Estimated by a model fitted to DFT

According to ML-estimated r2SCAN+rVV10, Fd-3m LiGa(111)/Pm-3m VIr3(100) has a work of separation W_sep of 3.44 J m⁻².

At the ML-estimated r2SCAN+rVV10 level, P6/mmm NbAu2(10-10)/Fm-3m Co2FeAl(111) shows a work of separation W_sep of 5.41 J m⁻².

According to ML-estimated r2SCAN+rVV10, Fm-3m HfB12(111) on Fd-3m YIr2(111) has a work of separation W_sep of 5.61 J m⁻².

According to ML-estimated r2SCAN+rVV10, Fm-3m aluminum(111)/Fd-3m magnesium indium sulfide (100) (remark: this method failed a lab check: work of separation) has a work of separation W_sep of 1.03 J m⁻².

At the ML-estimated r2SCAN+rVV10 level, P4/mmm titanium aluminide (101)/Fd-3m LaRu2(110) shows a work of separation W_sep of 3.73 J m⁻².

At the ML-estimated r2SCAN+rVV10 level, Pm-3m Ba3SnO(111) on P-3m1 ZrTe2(0001) shows a work of separation W_sep of 1.29 J m⁻².

At the ML-estimated r2SCAN+rVV10 level, Pm-3m Pd3Sn(100)/F-43m LiAlSi(110) (remark: this method failed a lab check: work of separation) shows a work of separation W_sep of 3.38 J m⁻².

According to ML-estimated r2SCAN+rVV10, Fm-3m barium telluride (100)/P-3m1 neodymium oxysulfide (0001) has a work of separation W_sep of 0.45 J m⁻².

According to ML-estimated r2SCAN+rVV10, P63/mmc samarium(0001)/Pna21 zinc germanium nitride (100) (remark: this method failed a lab check: work of separation) has a work of separation W_sep of 2.89 J m⁻².

At the ML-estimated r2SCAN+rVV10 level, Pm-3m ScRh3(111) on Fm-3m Co2MnSn(111) shows a work of separation W_sep of 4.22 J m⁻².

According to ML-estimated r2SCAN+rVV10, Fd-3m SrPd2(110)/Cmcm La3TaO7(001) (remark: this method failed a lab check: work of separation) has a work of separation W_sep of 1.36 J m⁻².

At the ML-estimated r2SCAN+rVV10 level, Pm-3m strontium titanate (100)/I-42m Cu2CdSnTe4(001) shows a work of separation W_sep of 0.62 J m⁻².

At the ML-estimated r2SCAN+rVV10 level, the CuZn(110)–bismuth oxide (−101) (bismite type) interface (remark: this method failed a lab check: a work of adhesion's change between two substrates) shows a work of separation W_sep of 0.82 J m⁻².

According to ML-estimated r2SCAN+rVV10, P63/mmc titanium(0001)/Cmcm titanium disilicide (010) has a work of separation W_sep of 5.1 J m⁻².

According to ML-estimated r2SCAN+rVV10, Pm-3m barium zirconate (110)/I-42d copper indium diselenide (101) has a work of separation W_sep of 0.74 J m⁻².

According to ML-estimated r2SCAN+rVV10, P6/mmm AlB2(10-11) on P63/mmc Ti2GaN(0001) has a work of separation W_sep of 4.72 J m⁻².

According to ML-estimated r2SCAN+rVV10, P4/mmm CoPt(001)/P63/mmc titanium monoselenide (10-10) has a work of separation W_sep of 2.84 J m⁻².

At the ML-estimated r2SCAN+rVV10 level, Pm-3m SmRh(110)/Pnnm iron diselenide (001) (remark: this method failed a lab check: work of separation) shows a work of separation W_sep of 2.22 J m⁻².

At the ML-estimated r2SCAN+rVV10 level, P42/nmc zirconia(001)/R-3m antimony telluride (0001) shows a work of separation W_sep of 0.35 J m⁻².

According to ML-estimated r2SCAN+rVV10, C2/m Nb6C5(110) on Pm-3m YbHg(110) has a work of separation W_sep of 2.51 J m⁻².

According to ML-estimated r2SCAN+rVV10, I4/mcm Cr5B3(101) on Fm-3m Cs2TeBr6(100) (remark: this method failed a lab check: work of separation) has a work of separation W_sep of 0.58 J m⁻².

At the ML-estimated r2SCAN+rVV10 level, Cmmm BiTi8O7(010)/Im-3m iron(100) shows a work of separation W_sep of 3.66 J m⁻².

At the ML-estimated r2SCAN+rVV10 level, the lead(111)–CoO-ended PtCoO2(01−11) (delafossite type) interface (remark: this method has passed no lab check, and failed one on pairs that react) shows a work of separation W_sep of 1.67 J m⁻².

At the ML-estimated r2SCAN+rVV10 level, Fm-3m Pd(111) on Im-3m K(110) shows a work of separation W_sep of 1.52 J m⁻².